Calculated results with some random noise added

formula; space group; system; theory; remark; result
θ-Al2O3; C2/m; 1NN complex of an extra H atom between lattice sites with Si substituting for Al; approximate HSE06; -; binding energy (positive if they attract) (Fermi level at mid-gap) -0.4 eV
4H-SiC; P63mc; C atom at an interstitial site beside a Ti atom occupying a Si site; approximate HSE06; -; binding energy with the Fermi level at the valence band's top 0.92 eV
zinc-blende GaAs; -; Cu on Ga's site next to Zn on Ga's site; approximate HSE06; -; binding energy (attraction positive) for Cu_Ga(-2) + Zn_Ga(-1) → Cu_Ga–Zn_Ga(-3) -0.91 eV
monoclinic ZrO2; -; F interstitial beside Ti in place of one Zr atom; approximate HSE06; "Ti_Zr–F_i can rearrange into a lower defect; F_i can rearrange into a lower defect"; binding energy of the -1 complex -0.07 eV
cubic Sc2O3; Ia-3; nearest-neighbor pair of a vacant oxygen site and fluorine at an oxygen site; approximate HSE06; -; energy lowering upon pairing, F_O(-1) + v_O(-1) + e⁻ → F_O–v_O(-3) 0.13 eV
antiferrodistortive SrTiO3; -; single Na atom replacing Sr with a single Nb atom replacing Ti as its nearest neighbour; approximate HSE06; "sensitive to the host's soft mode; the perfect host can distort, which the reference lacks"; binding energy (positive if they attract) (between neutral defects) 3.24 eV
β-Ga2O3; C2/m; F_O-O_i pair; approximate HSE06; F_O–O_i(-1) has rearranged away from the named sites; binding energy evaluated at mid-gap -0.08 eV
tetragonal rutile SnO2; -; Ga on Sn's site next to Ga on Sn's site; approximate HSE06; -; reaction energy gain for Ga_Sn(-1) + Ga_Sn(-1) → Ga_Sn–Ga_Sn(-2) 0.07 eV
HfO2; Pca21; Sc_Hf-Sr_Hf pair; approximate HSE06; "the host may rearrange around Sc_Hf–Sr_Hf(+2); the host may rearrange around Sr_Hf(+2)"; binding energy (attraction positive) for Sc_Hf(0) + Sr_Hf(+2) → Sc_Hf–Sr_Hf(+2) 0.43 eV
α-quartz SiO2; -; Ga replacing a Si atom next to a Ga_Si substitution; approximate HSE06; the host may rearrange around Ga_Si–Ga_Si(+1); charge-conserving binding energy for Ga_Si(0) + Ga_Si(+1) → Ga_Si–Ga_Si(+1) 0.96 eV
HfSiO4; I41/amd; complex of substitutional Si on the Hf sublattice and Si at a Hf site; approximate HSE06; "Si_Hf–Si_Hf(+4) may not be converged; the host may rearrange around Si_Hf(+2)"; binding energy (positive if they attract) (Si_Hf(+2) + Si_Hf(+2) → Si_Hf–Si_Hf(+4)) 1.4 eV
rutile GeO2; P42/mnm; Ga atom occupying a Ge site paired with Ga at a Ge site; approximate HSE06; -; binding energy (attraction positive) for Ga_Ge(-1) + Ga_Ge(-1) → Ga_Ge–Ga_Ge(-2) -0.51 eV
bulk 2H-WS2; -; N_S-Re_W complex; approximate HSE06; the donor level of Re_W is probably too deep; fixed-charge binding energy (q = 0) 0.8 eV
rhombohedral LaAlO3; R-3c; Hf_Al-Mg_Al complex; approximate HSE06; -; charge-conserving binding energy for Hf_Al(+1) + Mg_Al(0) → Hf_Al–Mg_Al(+1) 0.06 eV
wurtzite GaN; P63mc; first-neighbour pair formed by As on the N sublattice and a single Ga interstitial; approximate HSE06; -; binding energy (positive if they attract) (Fermi level at the valence band's top) 0.09 eV
zinc-blende ZnS; -; H_i interstitial beside a silver atom occupying a zinc site; approximate HSE06; -; binding energy (positive if they attract) (Fermi level at the valence band's top) 0.64 eV